crystal & space group & case & theory & remark & trap level E$_t$ − E$_v$ (0/1-) [eV] \\
\hline
YSbO4 & P2/c & interstitial Y & ML-r²SCAN with HSE06 band edges & further charges may be stable & 4.12 \\
Si$_2$Se$_3$S & Cm & substitutional nitrogen impurity at the selenium site & ML-DFT-HSE06 & further charges may be stable & 1.04 \\
AgMg$_2$InS$_4$ & I$\bar{4}$2m & substitutional bromine impurity at the sulfur site & ML-r²SCAN with HSE06 band edges & further charges may be stable & 2.66 \\
C$_7$H$_7$AgO$_4$ & Cc & hydrogen vacancy & ML-r²SCAN+rVV10 with HSE06 band edges & further charges may be stable & 2.18 \\
Cu$_2$MgSiSeS$_3$ & P$\bar{1}$ & magnesium vacancy & ML-r²SCAN with HSE06 band edges & further charges may be stable & 0.18 \\
Bi2Se3 & Pnma & V on Bi's site & ML-DFT-HSE06 & further charges may be stable & 0.88 \\
La$_5$C$_3$N & P6$_3$/mmc & substitutional aluminum impurity at the carbon site & ML-DFT-HSE06 & further charges may be stable & 0.41 \\
Li$_4$CoFeS$_4$ & I222 & lithium vacancy & ML-DD-RSH-CAM & further charges may be stable & 1.22 \\
SrHfN$_2$ & Cmce & substitutional sodium impurity at the strontium site & ML-r²SCAN with HSE06 band edges & further charges may be stable & 0.08 \\
ZnSc2O4 & Fd-3m & Mg on Sc's site & ML-r²SCAN with HSE06 band edges & further charges may be stable & 0.81 \\
GaS & P-6m2 & O on S's site & ML-r²SCAN+rVV10 with HSE06 band edges & further charges may be stable & 2.24 \\
CdGe$_6$Te$_7$ & Cm & germanium vacancy & ML-DFT-HSE06 & further charges may be stable & 0.01 \\
SrGe$_2$O$_5$ & Cmce & germanium vacancy & ML-r²SCAN with HSE06 band edges & further charges may be stable & 2.17 \\
YZnPO & R$\bar{3}$m & substitutional lithium impurity at the zinc site & ML-r²SCAN with HSE06 band edges & further charges may be stable & 0.02 \\
AgBiP$_2$S$_6$ & P$\bar{1}$ & substitutional nitrogen impurity at the sulfur site & ML-r²SCAN+rVV10 with HSE06 band edges & further charges may be stable & 0.24 \\
lutetium tantalate (LuTaO$_4$) & C2/c & interstitial tantalum & ML-r²SCAN with HSE06 band edges & further charges may be stable & 4.71 \\
TaCoSr2O6 & No. 225 & W-for-Ta substitution & ML-r²SCAN with HSE06 band edges & further charges may be stable & 3.64 \\
FeAs$_4$ & C222$_1$ & substitutional oxygen impurity at the arsenic site & ML-DFT-HSE06 & further charges may be stable & 1.04 \\
Zr$_7$GeO$_{16}$ & P1 & germanium vacancy & ML-r²SCAN with HSE06 band edges & further charges may be stable & 1.80 \\
K2EuF6 & Immm & F vacancy & ML-r²SCAN with HSE06 band edges & further charges may be stable & 2.82 \\
Ni2NF & Fd-3m & interstitial F & ML-r²SCAN with HSE06 band edges & further charges may be stable & 0.88 \\
Ca$_2$GeSe$_4$ & Ama2 & substitutional aluminum impurity at the germanium site & ML-r²SCAN+rVV10 with HSE06 band edges & further charges may be stable & 0.53 \\
BaPdSe & I41md & O on Se's site & ML-DFT-HSE06 & further charges may be stable & 1.06 \\
MnTaTe & F-43m & N on Te's site & ML-r²SCAN with HSE06 band edges & further charges may be stable & 0.51 \\
GeSi & F-43m & P on Ge's site & ML-DD-RSH-CAM & further charges may be stable & 1.31 \\
BaSn$_2$S$_3$ & P4$_1$2$_1$2 & substitutional francium impurity at the barium site & ML-r²SCAN with HSE06 band edges & further charges may be stable & 0.07 \\
MgP$_2$ & I4$_1$22 & magnesium vacancy & ML-r²SCAN with HSE06 band edges & further charges may be stable & 0.69 \\
SnSbO3F & P21/c & interstitial Sn & ML-DD-RSH-CAM & further charges may be stable & 3.53 \\
Sr$_2$CaO$_3$ & P$\bar{1}$ & substitutional boron impurity at the calcium site & ML-DFT-HSE06 & further charges may be stable & 4.64 \\
BaB2Se4 & Cc & Sb on Se's site & ML-DFT-HSE06 & further charges may be stable & 1.50 \\
LaSc3O6 & C2/c & interstitial La & ML-DFT-HSE06 & further charges may be stable & 4.95 \\
copper scandium oxide (CuScO$_2$) & P6$_3$/mmc & substitutional nitrogen impurity at the oxygen site & ML-DFT-HSE06 & further charges may be stable & 0.68 \\